# ML estimates for materials that may not exist (not simulated directly)

compound; symmetry; functional; shear modulus G [GPa]
Fe1 O48 Si23; C2, #5; ML-r2SCAN meta-GGA; 36.2
Bi1 F5 Sn1; C2/m, #12; ML-r2SCAN meta-GGA; 14.5
Co2 Fe1 Ga3 Ti3; Cm, #8; ML-r2SCAN meta-GGA; 77
Be17 Mn2; R-3m, #166; ML-r2SCAN meta-GGA; 140